Estimated by a model fitted to DFT

NdPt₂ (110)/cubic ZnS (100) was studied in surrogate r2SCAN+rVV10 (remark: this method failed a lab check: work of separation), where its work of separation equals 1.88 J/m².
CuAu (110)/NaBr (110) was studied in surrogate r2SCAN+rVV10 (remark: this method failed a lab check: work of separation), where its work of separation equals 0.63 J/m².
Within surrogate r2SCAN+rVV10, LaMg₃ (100)/Sr (0001) is found to have a work of separation of 1.13 J/m².
ScAl₃ (110)/P₂O₅ (100) was studied in surrogate r2SCAN+rVV10 (remark: this method failed a lab check: work of separation), where its work of separation equals 0.6 J/m².